ML-r2SCAN+rVV10 predicts that a dilute Mn impurity in P in No. 64 has an enthalpy of solution from the pure element of 0.64 eV.
ML-HSE06 + SOC predicts that In0.5Al0.1875Ga0.3125As/Hg0.1875Cd0.8125S on InP(110) (remark: this method failed a lab check) has a band offset CBM(Hg0.1875Cd0.8125S) − CBM(In0.5Al0.1875Ga0.3125As) of -0.31 eV.